Estimates for ideal, clean interfaces

- Fd-3m ZrW2(110) on Im-3m Cr(110): estimated r2SCAN+rVV10 work of separation 4.61 J/m²
- W(110) (Pm-3n)/hexagonal NbN(10-10): estimated r2SCAN+rVV10 work of separation 4.07 J/m²
- cubic Ag(111)/cubic Cu(100): estimated r2SCAN+rVV10 work of separation 2.79 J/m²
- Fm-3m NaCl(100) on Cmcm La3TaO7(100): estimated r2SCAN+rVV10 work of separation 0.66 J/m²
- Fdd2 Y3Ge5(001) on Pm-3m Cu3Au(100): estimated r2SCAN+rVV10 work of separation 2.71 J/m²
- cubic CdSe(110)/rhombohedral BiAlO₃(11-20): estimated r2SCAN+rVV10 work of separation 0.81 J/m²
- tetragonal Zr₂Si(001)/tetragonal CoPt(001): estimated r2SCAN+rVV10 work of separation 4.43 J/m²
- hexagonal Cr₂AlC(10-10)/hexagonal Mo₂GaC(0001): estimated r2SCAN+rVV10 work of separation 3.64 J/m²
- orthorhombic Pt₂Ge₃(100)/rhombohedral Ba₃Nb₂O₈(0001): estimated r2SCAN+rVV10 (remark: this method failed a lab check: work of separation) work of separation 0.71 J/m²
- hexagonal MnAs(10-10)/tetragonal Mo₅Si₃(101): estimated r2SCAN+rVV10 work of separation 2.5 J/m²
- Im-3m Nb(110) on Pnma Sr2Sn(101): estimated r2SCAN+rVV10 (remark: this method failed a lab check: work of separation) work of separation 1.83 J/m²
- cubic Nb(110)/hexagonal GaN(10-10): estimated r2SCAN+rVV10 (remark: this method failed a lab check: work of separation) work of separation 3.17 J/m²
- Ca(111)/PtSi(011) (MnP structure): estimated r2SCAN+rVV10 (remark: this method has passed no lab check, and failed one on pairs that react) work of separation 2.64 J/m²
- tetragonal MnAl(001)/cubic CaTe(100): estimated r2SCAN+rVV10 (remark: this method failed a lab check: work of separation) work of separation 1.09 J/m²
- trigonal TiSe₂(0001)/orthorhombic Ir₂Si(001): estimated r2SCAN+rVV10 work of separation 1.03 J/m²
- cubic YAg(111)/orthorhombic YGe(010): estimated r2SCAN+rVV10 work of separation 2.12 J/m²
- cubic YB₁₂(100)/cubic LaBi(100): estimated r2SCAN+rVV10 work of separation 1.56 J/m²
- cubic V₃Ge(110)/monoclinic Pt₃Si(110): estimated r2SCAN+rVV10 work of separation 5.29 J/m²
- Ag(001)/C(111) (diamond structure): estimated r2SCAN+rVV10 (remark: this method failed its lab check) work of separation 0.94 J/m²
- tetragonal Mo₃B₂(201)/cubic Co₂MnSn(110): estimated r2SCAN+rVV10 work of separation 4.37 J/m²
- orthorhombic InGaN₂(010) [wurtzite (10-10)]/tetragonal Cu₂WS₄(001): estimated r2SCAN+rVV10 work of separation 0.52 J/m²
- P63/mmc Co(10-10) on P-3m1 Zr5Te6(10-10): estimated r2SCAN+rVV10 work of separation 2.71 J/m²
- tetragonal Ni₃P(110)/cubic MgAu(100): estimated r2SCAN+rVV10 work of separation 2.46 J/m²
- I4/mmm HfH2(112) on I4/mmm TiGa3(001): estimated r2SCAN+rVV10 work of separation 2.33 J/m²
- Zn(0001)/MoB(112) (α-MoB structure): estimated r2SCAN+rVV10 (remark: this method has passed no lab check, and failed one on pairs that react) work of separation 2.42 J/m²
- cubic NiO(100)/rhombohedral CuFeO₂(01-12): estimated r2SCAN+rVV10 work of separation 1.91 J/m²
- hexagonal CaAgP(10-10)/monoclinic GeS₂(001): estimated r2SCAN+rVV10 work of separation 0.69 J/m²
- Pm-3n Cr3Si(100) on Fm-3m Th(100): estimated r2SCAN+rVV10 work of separation 3.44 J/m²
- orthorhombic CuSbS₂(100)/tetragonal TeO₂(100): estimated r2SCAN+rVV10 work of separation 0.39 J/m²
- cubic K₂Se(111)/tetragonal ThOS(001): estimated r2SCAN+rVV10 work of separation 0.23 J/m²
- orthorhombic HfSi₂(010)/orthorhombic W₂C(101): estimated r2SCAN+rVV10 work of separation 4.89 J/m²
- trigonal Ta₂N(0001)/cubic PbTe(111): estimated r2SCAN+rVV10 (remark: this method failed a lab check: work of separation) work of separation 2.44 J/m²